Estimates, from a fitted model

# ML-estimated high-frequency dielectric constant; ML-estimated heat of formation [eV/atom]; ML-estimated volume per atom [Å³ per atom]; ML-estimated polycrystalline bulk modulus [gigapascals]
NaTbAsH$_{3}$O$_{5}$, 2.97, -1.9, 11.70, 56
Rb$_{3}$H$_{2}$Cl$_{5}$, 2.37, -1.7, 27.5, 14.9
Na$_{4}$Nb$_{4}$SiO$_{14}$, 3.88, -2.8, 12.61, 110
Co$_{0.65}$Fe$_{0.35}$O, 5.1, -1.4, 10.05, 159
Sr(SbF6)F, 1.95, -3.0, 14.79, 35.5
NaSbS$_{3}$ (R$\bar{3}$, No. 148), 5.4, -0.59, 24.7, 22.8
cesium zinc trifluoride, 2.22, -2.9, 17.15, 43.3
RhAsO$_{4}$, 5.7, -1.2, 11.08, 126
CaSr3Ti4O12, 5.3, -3.5, 11.76, 170
NaCoH$_{3}$, 6.7, -0.16, 8.50, 53
CrAgTe$_{2}$, 14.3, -0.32, 25.0, 45.6
K$_{2}$CoSn$_{2}$O$_{6}$, 3.30, -1.8, 14.72, 93
Nb3Ag3PH3O13, 4.21, -1.9, 11.86, 80
Mo$_{2}$WO$_{8}$, 6.8, -2.0, 14.22, 114
SrNd$_{0.6}$La$_{0.4}$GaO$_{4}$, 3.98, -3.1, 13.82, 129
Ge3Sb2SeS5, 11.1, -0.35, 24.3, 28.5
SiV4S8 (F-43m), 11.3, -1.1, 17.26, 88
Sb$_{3}$Ru, 23.7, -0.23, 23.6, 103
Pb$_{0.48}$Sn$_{0.52}$Se (Fm$\bar{3}$m, No. 225), 27.9, -0.46, 28.0, 51
Cs$_{3}$NbTe$_{4}$, 4.72, -1.0, 46.5, 11.9
Si$_{3}$(AlO$_{3}$)$_{4}$, 2.60, -3.3, 10.90, 153
Fe$_{2}$Ir$_{3}$S$_{8}$, 14.6, -0.51, 16.97, 108
Y2SeO2, 4.89, -3.6, 17.14, 114
RbFeMo$_{2}$S$_{8}$, 6.3, -0.71, 24.6, 19.6
Mn2TeSb2S4, 11.6, -0.54, 23.2, 34.7
BaSiSe$_{3}$ (Pnma, No. 62), 5.3, -1.4, 29.0, 28.0
EuGd$_{2}$Se$_{4}$, 7.7, -2.2, 26.5, 61
Sr$_{4}$Sc$_{3}$Zn$_{2}$As$_{7}$, 10.3, -1.2, 23.8, 58
Er$_{6}$GaN$_{3}$O$_{6}$ (Cmcm, No. 63), 4.81, -3.0, 13.41, 164
Cs$_{8}$CeO$_{6}$ (R$\bar{3}$, No. 148), 3.70, -1.8, 28.1, 27.5
Sb(BO2)3, 3.00, -2.3, 11.67, 32.5